# Surrogate-model predictions for materials that may not exist (not simulated directly)

A dilute solid solution of strontium in bcc W was studied in ML-r²SCAN, where its dissolution energy from the elemental solute equals 6.27 eV.
Ge20S36Te44 glass was studied in ML-r2SCAN+D3 (remark: a learned potential made the glass), where its estimated Eg excluding tail states equals 1.31 eV.
rhombohedral Hf2TiMoC4 (01-15) [R-3m] was studied in an ML model of the study of adsorption in HSE06 (starting from r2SCAN's structures), where its H adsorption energy (HSE06) equals -0.82 eV.
Si0.44C0.39H0.17 glass (1.793 g/cm3) was studied in ML-r2SCAN+rVV10 (remark: a learned potential made the glass), where its Young's modulus (Y) equals 95 GPa.